* Ba2C3Cs2O9 (space group I213): ML-HSE06 electronic dielectric constant 2.6
* Fr6CrCdH11 (space group I4/mcm): ML-HSE06 electronic dielectric constant 3.2
* Al2GaInO6 (space group Cm): ML-r2SCAN electronic dielectric permittivity εel (r2SCAN meta-GGA) 3.4
* BiO6SbTi (space group P312): ML-r2SCAN electronic dielectric permittivity εel (r2SCAN meta-GGA) 5.3
* K5Ga2O5(NO3) (space group P-62c): ML-r2SCANh electronic dielectric constant 2.4
* AlCd4PTe4 (space group P3): ML-HSE06 electronic dielectric constant 7.3
* Ag2As3Cr2PS12 (space group P2/c): ML-r2SCAN and r2SCAN+rVV10 electronic dielectric constant 7.2
* LiNO3 (space group R3c): ML-r2SCAN electronic dielectric constant 2.5
* MgO6TcTiZn (space group Cc): ML-r2SCAN+U and HSE06 electronic dielectric constant 4.9
* Ge2InO8Ta (space group Cmmm): ML-r2SCANh electronic dielectric constant 4.3
* Y2AsN (space group Pnma): ML-HSE06 electronic dielectric constant 9
* Gd2S5Sr2 (space group Cmcm): ML-HSE06 electronic dielectric constant 5.1